Surrogate-model predictions

| formula | symmetry | case | functional | remark | result |
|---|---|---|---|---|---|
| bulk hexagonal BN | - | Ti on the B sublattice next to a single Ti atom replacing B | ML-HSE06 | shallow levels aren't counted | transition level above valence band (+1/0) 2.7 eV |
| diamond cubic Si | Fd-3m | nearest-neighbor pair of an oxygen interstitial and palladium at a silicon site | ML-predicted HSE06 | shallow levels aren't counted | transition level for +1/0 relative to the VBM 0.14 eV |
| monoclinic ZrO2 | - | substitutional C on the O site and the Cl interstitial side by side | estimated HSE06 | shallow levels aren't counted | transition level above valence band (+5/+3) 2.43 eV |
| alpha-quartz SiO2 | - | Sc substituting for Si and the H interstitial side by side | ML-predicted HSE06 | shallow levels aren't counted | transition level above valence band (0/-2) 6.35 eV |
| bixbyite In2O3 | - | Be on In's site next to Mn on In's site | ML-predicted HSE06 | shallow levels aren't counted | transition level above valence band (0/-1) 1.95 eV |
| HfZrO4 | Pc | nearest-neighbor pair of a K_i interstitial and Sr substituting for Hf, an ordered alloy | surrogate HSE06 | shallow levels aren't counted | +2/+1 thermodynamic level (from VBM) 0.55 eV |
| β-Ga2O3 | - | Al on Ga's site next to interstitial F | ML-estimated HSE06 | shallow levels aren't counted | transition level above valence band (+1/0) 0.58 eV |
| CuAu-I ordered InGaAs2 | P-4m2 | vacant Ga site adjacent to substitutional Na on the In site, an ordered alloy | ML-HSE06 | shallow levels aren't counted | (0/-1) level measured from the valence band maximum 0.08 eV |
| rhombohedral perovskite LaAlO3 | - | O vacancy beside substitutional Na on the La sublattice | estimated HSE06 | shallow levels aren't counted | transition level above valence band (0/-1) 3.95 eV |
| wurtzite AlN | P63mc | Ca_Al-Mo_Al complex | ML-estimated HSE06 | shallow levels aren't counted | E(-1/-2) − E_VBM 5.15 eV |
| 4H-SiC | - | nearest-neighbor pair of a Ni_i interstitial and P replacing a C atom | estimated HSE06 | shallow levels aren't counted | thermodynamic charge transition level (+1/0) from the valence band 2.46 eV |
| monoclinic HfO2 | - | N at an O site beside a Li_Hf substitution | surrogate HSE06 | shallow levels aren't counted | transition level above valence band (-1/-2) 2.78 eV |
| wurtzite GaN | - | Li_Ga substitutional defect paired with Cl occupying one N site at nearest-neighbour distance | ML-HSE06 | shallow levels aren't counted | +1/0 charge-state transition energy above the VBM 0.36 eV |
| α-quartz GeO2 | - | Hf on Ge's site next to Li on Ge's site | surrogate HSE06 | shallow levels aren't counted | transition level above valence band (-2/-3) 3.67 eV |
| rutile TiO2 | P42/mnm | F on O's site next to interstitial Mn | ML-estimated HSE06 | shallow levels aren't counted | ε(+3/+2) above the valence band maximum 2.26 eV |
| C | Fd-3m | Al on C's site next to Se on C's site | ML-predicted HSE06 | shallow levels aren't counted | thermodynamic charge transition level (0/-1) from the valence band 4.51 eV |
| zinc-blende InP | F-43m | H interstitial and the Mn_In substitutional defect on neighbouring sites | ML-HSE06 | shallow levels aren't counted | thermodynamic +1/0 level above the valence band 0.17 eV |
| bixbyite Sc2O3 | - | La atom occupying a Sc site next to Te substituting for O | ML-HSE06 | shallow levels aren't counted | +5/+4 charge-state transition energy above the VBM 0.08 eV |
| theta-Al2O3 | - | Mg on Al's site next to P on O's site | estimated HSE06 | shallow levels aren't counted | +4/+3 charge-state transition energy above the VBM 0.64 eV |
| tetragonal SrTiO3 | I4/mcm | Mg on the Ti sublattice directly beside a single K atom replacing Ti | ML-HSE06 | shallow levels aren't counted | location of ε(+1/-1) above the valence band edge 0.85 eV |
| hexagonal La2O3 | - | oxygen replacing a lanthanum atom paired with an extra, interstitial chromium atom | ML-estimated HSE06 | shallow levels aren't counted | transition level above valence band (-4/-5) 4.65 eV |
| rock-salt MgO | - | first-neighbour pair formed by one Cl atom in place of a host O atom and a single Ga atom replacing Mg | ML-estimated HSE06 | shallow levels aren't counted | (+2/0) level measured from the valence band maximum 5.01 eV |
| InGaZnO4 | P2/m | La occupying one Ga site and an empty O lattice site side by side, an ordered alloy | estimated HSE06 | shallow levels aren't counted | +2/0 level relative to the VBM 2.65 eV |
| hafnon (HfSiO4) | - | Ba on Si's site next to Si on Hf's site | estimated HSE06 | shallow levels aren't counted | (+2/+1) level measured from the valence band maximum 0.71 eV |
| β-Si3N4 | - | nearest-neighbor pair of interstitial Li and In at a Si site | ML-HSE06 | shallow levels aren't counted | transition level above valence band (0/-2) 5.06 eV |
| bromellite (BeO) | - | interstitial Fe next to interstitial Fe | ML-HSE06 | shallow levels aren't counted | ε(-2/-4) above the valence band maximum 9.34 eV |
| bulk 2H-WSe2 | - | Re on W's site next to Zn on W's site | ML-HSE06 | shallow levels aren't counted | 0/-1 level, VBM-referenced 0.31 eV |
| cubic GaP | - | nearest-neighbor pair of substitutional Ta on the Ga sublattice and Cd on the Ga site | ML-HSE06 | shallow levels aren't counted | (0/-1) level measured from the valence band maximum 1.65 eV |
| zinc-blende ZnS | - | Hf on Zn's site next to interstitial Ni | ML-estimated HSE06 | shallow levels aren't counted | transition level above valence band (+1/0) 2.49 eV |
| bixbyite Y2O3 | - | Sc_Y-Li_i pair | ML-HSE06 | shallow levels aren't counted | (+1/0) level measured from the valence band maximum 5.13 eV |